Surrogate-model predictions

Ag(001) on Nb2C(0001) (anti-CdI2 structure) | estimated r2SCAN+rVV10 (remark: this method has passed no lab check, and failed one on pairs that react) | work of separation 3.17 J/m²
I-42m V3S(101) on R-3m B(01-12) | estimated r2SCAN+rVV10 (remark: this method failed a lab check: work of separation) | work of separation 4.01 J/m²
Nb3Sn(110)/NdPt2(110) | estimated r2SCAN+rVV10 | work of separation 4.71 J/m²
Cmcm ScGe2(010) on Pnma LaFeO3(100) | estimated r2SCAN+rVV10 (remark: this method failed a lab check: work of separation) | work of separation 1.88 J/m²
Ti(0001)/V6C5(0001) | estimated r2SCAN+rVV10 | work of separation 6.47 J/m²
BaPbO3(121)/CsAu(110) | estimated r2SCAN+rVV10 | work of separation 0.76 J/m²
CrSb(10-10)/UO3(100) | estimated r2SCAN+rVV10 (remark: this method failed a lab check: work of separation) | work of separation 1.18 J/m²
ZrN(110) (rock salt type)/Sr(111) interface | estimated r2SCAN+rVV10 (remark: this method has passed no lab check, and failed one on pairs that react) | work of separation 1.94 J/m²
HfIr3(100)/AlP(100) | estimated r2SCAN+rVV10 (remark: this method failed a lab check: work of separation) | work of separation 4.63 J/m²
BP(100)/MgV2O6(10-1) | estimated r2SCAN+rVV10 | work of separation 1.59 J/m²
TiO(001)/LaSb(100) | estimated r2SCAN+rVV10 | work of separation 1.48 J/m²
ZrB2(10-11)/TbAsO4(110) | estimated r2SCAN+rVV10 (remark: this method failed a lab check: work of separation) | work of separation 1.72 J/m²
Fm-3m Rh2P(110) on Pm-3m TbZn(110) | estimated r2SCAN+rVV10 | work of separation 3.27 J/m²
SiGe(110)/AuBr(001) | estimated r2SCAN+rVV10 | work of separation 0.28 J/m²
CuAu(101) on BaF2(111) (fluorite structure) | estimated r2SCAN+rVV10 (remark: this method failed a lab check: a work of adhesion's change between two substrates) | work of separation 0.47 J/m²
AgScSe2(10-12)/BaSi2O5(100) | estimated r2SCAN+rVV10 | work of separation 0.56 J/m²
I4/mmm TiGa3(112) on Cmcm CaTi2O4(001) | estimated r2SCAN+rVV10 | work of separation 1.84 J/m²
I-42d AgAlS2(110) on R-3m RbTmS2(10-11) | estimated r2SCAN+rVV10 | work of separation 0.63 J/m²
NbAs(001)/ZrB12(100) | estimated r2SCAN+rVV10 | work of separation 4.72 J/m²
ScNi2(110)/TaTe4(100) | estimated r2SCAN+rVV10 | work of separation 2.06 J/m²
BiTaO4(010)/BaSnO3(110) | estimated r2SCAN+rVV10 | work of separation 0.88 J/m²
K(100)/Cs(100) | estimated r2SCAN+rVV10 | work of separation 0.17 J/m²
GaN(10−10) (wurtzite type)/Pd(001) interface | estimated r2SCAN+rVV10 (remark: this method failed its lab check) | work of separation 2.6 J/m²
Ru(0001)/Na2PtO2(011) | estimated r2SCAN+rVV10 (remark: this method failed a lab check: work of separation) | work of separation 0.85 J/m²
Pnma MoGe2(100) on Fm-3m TaC(100) | estimated r2SCAN+rVV10 | work of separation 1.72 J/m²
I4/mcm Ni2B(101) on P-3m1 SrZn2As2(10-11) | estimated r2SCAN+rVV10 (remark: this method failed a lab check: work of separation) | work of separation 2.12 J/m²
Pm-3m ScRh3(111) on Pm-3m PaIr3(100) | estimated r2SCAN+rVV10 | work of separation 4.43 J/m²
P6/mmm LaCu2(10-10) on Im-3m Mo(111) | estimated r2SCAN+rVV10 | work of separation 3.8 J/m²
Fm-3m Co(100) on Pm-3m BaSnO3(110) | estimated r2SCAN+rVV10 (remark: this method failed a lab check: work of separation) | work of separation 2 J/m²
MgPd(110)/Hf2S(0001) | estimated r2SCAN+rVV10 | work of separation 3.15 J/m²
cubic HfO2(111)/InSe(0001) [P63/mmc] | estimated r2SCAN+rVV10 | work of separation 0.24 J/m²
ZrS(001)/Pt2Ge3(201) | estimated r2SCAN+rVV10 | work of separation 0.89 J/m²